Estimates for ideal, clean interfaces

- Ti₅Si₄(001)/VN(100) stack: surrogate r2SCAN+rVV10 work per unit area to separate the interface into two free surfaces 2.84 J/m²
- TiSb₂(101)/NiGe(001) stack: surrogate r2SCAN+rVV10 work per unit area to separate the interface into two free surfaces 1.83 J/m²